# Neural-network predictions for known or invented materials (not calculations)

formula & space group & method & shear modulus [GPa] \\
\hline
hexagonal LaYCo$_{8}$B$_{2}$ & P6/mmm & ML-r²SCAN & 63 \\
tetragonal V$_{3}$IrPt$_{2}$ & P4/mmm & ML-r²SCAN & 137 \\